# ML estimates for materials that may not exist (not first-principles results)

Task: estimate the ML-HSE06 result for Mg$_{7}$Ca$_{24}$SrO$_{32}$ in Fmmm, #69.
Answer: estimated band gap 5.5 eV

Q: What does ML-HSE06 give for Al$_{3}$KGeP$_{2}$ in Ama2, #40?
A: The estimated band gap is 0.7 eV.

Task: estimate the ML-r2SCAN result for a neutral Se monovacancy (V$_\text{Se}$) in CoCaSe in Cmcm, #63 (Se-rich).
Answer: formation energy 4.1 eV

Q: What does ML-r²SCAN+rVV10 give for AgBeAsN$_{2}$F$_{8}$ in P2$_{1}$2$_{1}$2$_{1}$, #19?
A: The formation energy is -1.9 eV/atom.

Q: What does ML-r2SCAN give for Pt$_{11}$Te$_{13}$ in P3m1, #156?
A: The resistivity at 300 K is 38 μΩ cm.

Q: What does ML-HSE06 give for Sn$_{3}$TcCr$_{3}$NbO$_{8}$ in P4/mmm, #123?
A: The estimated band gap is 0.0 eV.

Q: What does ML-HSE06 give for BiSn$_{4}$In$_{2}$ScO$_{16}$ in C2/m, #12?
A: The estimated band gap is 2.0 eV.

Task: estimate the ML-r²SCAN+rVV10 result for Sn$_{2}$Ba$_{3}$Sb$_{4}$ in C2/m, #12 (remark: without LO-TO splitting).
Answer: highest zone-center phonon 169 cm-1

Q: What does ML-HSE06 give for AuNiS$_{2}$ in P6/mmm, #191?
A: The estimated band gap is 0.0 eV.

Q: What does ML-r²SCAN+rVV10 with HSE06 band edges give for fcc Cu (100) on tetragonal Cu$_{2}$HgSiTe$_{4}$ (110), lattice match 3 (remark: this method failed a lab check)?
A: The electron barrier is 0.3 eV.

Q: What does ML-r2SCAN give for Y$_{3}$Au on a-ZrO$_{2}$, interfacial oxygen 2 nm⁻² (remark: a learned potential made the glass; this method failed a lab check)?
A: The effective work function is 3.5 eV.

Q: What does ML-r²SCAN with HSE06 band edges give for the interface between TaNi$_{2}$Ga and Ge (110) (remark: this method failed a lab check)?
A: The electron barrier is 0.5 eV.

Task: estimate the ML-HSE06 result for ordered NaIn$_{0.5}$Al$_{0.5}$Se$_{2}$(110) in I$\bar{4}$2m, #121 (from the bulk band edges).
Answer: ionization potential 4.6 eV

Task: estimate the ML-r2SCAN result for La$_{3}$B$_{2}$ in Cmmm, #65.
Answer: resistivity at 300 K 108 μΩ cm

Q: What does ML-r²SCAN with hybrid band edges give for a-AlO$_{1.09}$N$_{0.27}$/InAlAs$_{2}$ (remark: a learned potential made the glass; this method failed a lab check)?
A: The electron barrier is 1.6 eV.

Q: What does ML-r²SCAN+rVV10 give for CaTlNaCl$_{4}$ in Imma, #74?
A: The hole mass is 1.8 m_e.